Estimated by a model fitted to DFT

Compound; System; Method; Result
4H-SiC; C_Si-Ti_Si pair; ML-HSE06; complex binding energy, C_Si(0) + Ti_Si(-1) → C_Si–Ti_Si(-1) 0.26 eV
monoclinic HfO2; substitutional tellurium on the oxygen sublattice beside arsenic substituting for hafnium; ML-estimated HSE06; binding energy evaluated at the conduction band's bottom 1.24 eV